Neither calculated nor measured, every value below is a machine-learned model's estimate of what the named method would find. Some random noise has been added.

Entry for a single Cr interstitial in the interfacial region of amorphous Hf0.9Si0.1O1.45N0.36/SiGe(001) (remark: an idealized interface; a learned potential made the glass): ML-estimated r2SCAN segregation energy (dopant energy at the best interface site minus that inside the semiconductor) = -2.7 eV.
As for Ba at a site normally held by Ge in the first coordination shell of a single W interstitial in SiGe, ordered as zinc blende (the real alloy is random), the binding energy (separated minus paired, all defects neutral) with ML-estimated HSE06 comes out at 1.9 eV.
Within the ML-estimated HSE06 approximation, the neutral-state binding energy for Al at an interstitial site immediately neighbouring interstitial Cu in silicon takes the value about 0.60 eV.
System: an overlayer of In(101) on tetragonal zirconia-type HfO2(101) with 3.6e14 O atoms per square centimetre at the buried interface (remark: this method failed a lab check: a work of adhesion's change between two substrates); functional: ML-estimated r2SCAN+rVV10; impurity-modified work of separation: about 1.4 J/m2.
When Os(0001) bonded to fluorite-type CaF2(111) with Ti impurities at 9.0e14 cm⁻² in between (remark: this method failed a lab check: a work of adhesion's change between two substrates) is treated with ML-estimated r2SCAN+rVV10, the impurity-modified work of separation is 1.4 J/m2.
Within ML-estimated HSE06, the neutral-pair binding energy (positive when the pair is more stable than its separate neutral parts) for a complex of the Ni_Ge substitutional defect and a vacancy at nearest-neighbour separation in Ge comes to 0.83 eV.
With exchange and correlation described by ML-estimated HSE06, the pair binding energy (neutral charge states, negative if unbound) for an extra Zn atom between lattice sites and a single Cd atom replacing C in adjacent positions in the C (Fd-3m) lattice is 4.8 eV.
For the solute segregation energy (energy with the dopant at its preferred interface site less that with it in the semiconductor) for one Sb atom in place of a host Si atom placed at the Li-on-Si(001) interface (remark: an idealized interface), the ML-estimated r2SCAN value is -3.1 eV.
At the ML-estimated HSE06 level, the interstitial-to-cluster binding energy for the complex formed when the Pt interstitial joins the vacancy-dopant cluster Se4V in silicon (remark: all defects neutral) is 0.9 eV.
The ML-estimated HSE06 result for the pair binding energy (neutral charge states, negative if unbound) of one Li atom in place of a host Si atom and a single Sc atom replacing Si side by side in SiGe (F-43m) is 2.0 eV.
The predicted relaxed separation work for the K(110)/LaB6(111) (calcium hexaboride structure) stack with 1.1e15 atoms/cm² of B between the layers (remark: this method has passed no lab check, and failed one on pairs that react), using ML-estimated r2SCAN+rVV10, is about 1.5 J/m2.
Our ML-estimated r2SCAN estimate of the work of adhesion (energy per area to part the interface into relaxed surfaces, leaving the impurity where the energy is lower) for Tl(0001) bonded to B-ended CuAl2-type W2B(001) with 8.1e14 atoms/cm² of F in between (remark: not checked against measurements) is 0.2 J/m².
Turning to the Cu interstitial at an interface site in the ScGe (CrB type)/Ge(001) stack (remark: an idealized interface), the ML-estimated r2SCAN interfacial dopant segregation energy amounts to about -1.46 eV.
Here the segregation energy (energy change on moving the dopant from inside the semiconductor to its most stable interface site) for a single Au interstitial at the interface that Si(111) forms with Ti5Sn3 (remark: an idealized interface) is given by ML-estimated r2SCAN as about -3.6 eV.
Checked the ML-estimated r2SCAN interfacial work of separation for the Ir(111)/spinel-type ZnGa2O4(001) stack with S at 1/4 monolayer coverage between the layers (remark: not checked against measurements) and got about 0.1 J/m2.
Checked the ML-estimated r2SCAN interfacial segregation energy (energy at the preferred interface site, taking the semiconductor interior as zero) for Al substituting for Si where Sc3Si5 (AlB2 type with ordered vacancies) meets Si(001) (remark: an idealized interface) and got about -0.9 eV.
With exchange and correlation described by ML-estimated r2SCAN, the interface segregation energy for Mg at a site normally held by Si at the Gd/SiGe(110) interface (remark: an idealized interface) is -1.8 eV.
The ML-estimated r2SCAN segregation energy (negative when the best interface site is more stable than a site inside the semiconductor) for an extra Cu atom between lattice sites at the V3Pd/SiGe(110) interface (remark: an idealized interface) is about -1.7 eV.
